Estimated by a model fitted to DFT

monoclinic HfO2, Y on Hf's site next to interstitial N; ML-estimated HSE06; binding energy (positive if they attract) (Y_Hf(-1) + N_i(+2) → Y_Hf–N_i(+1)): 0.77 eV
wurtzite GaN, Sc on Ga's site next to interstitial Cr; ML-predicted HSE06; binding energy (positive if they attract) (between neutral defects): 0.41 eV
monoclinic ZrO2, nearest-neighbor pair of a Zn atom occupying a Zr site and Te at an O site; ML-predicted HSE06; reaction energy gain for Te_O(0) + Zn_Zr(-2) → Te_O–Zn_Zr(-2): 1.37 eV
4H-SiC, complex of Nb substituting for Si and P in place of one C atom; ML-predicted HSE06; reaction energy gain for Nb_Si(-1) + P_C(+1) → Nb_Si–P_C(0): 1.08 eV
α-quartz SiO2, Ca substituting for Si next to one Be atom in an interstitial position; estimated HSE06; binding energy of the complex formed via Ca_Si(-2) + Be_i(+2) → Ca_Si–Be_i(0): 4.14 eV
h-BN (P63/mmc), nearest-neighbour pair of In on the B sublattice and substitutional Nb on the B site; surrogate HSE06; energy gain upon In_B(-1) + Nb_B(-1) → In_B–Nb_B(-2): 1.27 eV